Machine-learning estimates, not calculations

P4/nmm PbClF(001) on Fm-3m ScN(100) / ML-estimated r²SCAN+rVV10 / work of separation: 0.41 J/m²
CrB(010) deposited on TaSe3(001) / ML-estimated r²SCAN+rVV10 / work of separation: 2.19 J/m²
Fe(111) deposited on LaSn3(111) / ML-estimated r²SCAN+rVV10 / work of separation: 2.5 J/m²
TmIn3(111) deposited on cubic GaN(111)A / ML-estimated r²SCAN+rVV10 (remark: this method failed a lab check: work of separation) / work of separation: 3.07 J/m²
TiSi(001) deposited on SiC2N4(110) / ML-estimated r²SCAN+rVV10 (remark: this method failed a lab check: work of separation) / work of separation: 0.7 J/m²
Y5Si3(10-10) deposited on Zr(0001) / ML-estimated r²SCAN+rVV10 / work of separation: 3.02 J/m²
Si-terminated 312 MAX-structured Ti3SiC2(0001)/Ag(001) interface / ML-estimated r²SCAN+rVV10 (remark: this method has passed no lab check, and failed one on pairs that react) / work of separation: 2.25 J/m²
Pa(110) deposited on ScRh3(111) / ML-estimated r²SCAN+rVV10 / work of separation: 4.97 J/m²